ML-r²SCAN predicts that intermetallic Mg4HfGa5 (#123) has a reflectance at 633 nm of 74 %.
ML-r2SCAN+U+rVV10 shifted to the HSE06 gap gives Mo14H18P2Ni2O14 (#2) a direct absorption coefficient at 589 nm of 10 per μm.
ML-r²SCAN predicts that ZnCoGe2O6 (P-1) has a theoretical minimum κL of 1.3 W/(m K).
ML-r2SCAN+rVV10 with HSE06 band edges predicts that rhombohedral Ga2O3(01-12) grown on FeSi(100) has a conduction band lineup (film measured from the substrate) of 0.3 eV.
ML-r2SCAN+rVV10 predicts that Zr(0001) on top of bixbyite-structured In2O3(110) (remark: this method failed a lab check) has a contact angle θ of 29 degrees.
ML-r²SCAN predicts that Y3Pt (P4/mmm) has an average sound velocity of 2.3 km/s.
ML-r2SCAN shifted to the HSE06 gap predicts that CaScB3O7 (#67) has a predicted optical absorption onset relative to Eg of 0.33 eV.
ML-r²SCAN gives TiCr2Ga (P4/mmm) a Pugh ratio (K/G) of 1.4.
ML-r²SCAN gives Li2F3 (lithium fluoride) (#12) a vibrational free energy at 1000 K of -244 meV/atom.
ML-r²SCAN gives CaY2Zn3 (P4/mmm) an elastic tensor component C13 of 37 GPa.
ML-r²SCAN predicts that Ca3RuCu2 (P63/mcm) has a real part of the relative permittivity at 633 nm of -4.
ML-r²SCAN predicts that intermetallic La3Mg2 (#139) has an interband contribution to ε2 at 0.75 eV of 47.
ML-r²SCAN predicts that intermetallic Hf12Al32Ni17W (#225) has an average sound velocity of 3.9 km/s.
ML-r2SCAN+rVV10 gives Ta4AsSe (Pmma) a smallest principal plasma frequency of 1.7 eV.
ML-r2SCAN+rVV10 with HSE06 band edges predicts that KLaTe2(01-12) grown on HfS2(0001) has a conduction band lineup (film measured from the substrate) of 1.7 eV.
ML-r²SCAN gives Ti3Cu2Hg2Zn2 (I4/mmm) an interband contribution to ε2 at 1.5 eV of 27.
ML-r²SCAN gives intermetallic ThFeCo4 (#65) a N(EF) of 0.8 per eV per atom.
ML-r²SCAN gives AgAlGeS4 (I-4) a largest thickness-shear coupling k² of 2 %.
ML-r²SCAN gives intermetallic Mn6Fe6RuRh2 (#12) a max. atomic moment of 3.7 μ_B.
ML-r²SCAN predicts that SrZn2Sn6 (Imm2) has an interband contribution to ε2 at 1.25 eV of 47.
ML-r2SCAN shifted to the HSE06 gap predicts that Ge(PO4)(OH) (#2) has a direct absorption edge (α = 10 μm⁻¹) of 7.4 eV.
ML-r²SCAN gives Zr6PtZn5 (Immm) a reflectance at 633 nm of 56 %.
ML-r²SCAN predicts that Sr3Ta6Ge4O26 (#155) has a highest longitudinal piezoelectric coefficient g of 17 mV m/N.
ML-r2SCAN+U shifted to the HSE06 gap gives Sc2Mn4O7 (scandium manganese oxide) (#162) a constringence of 26.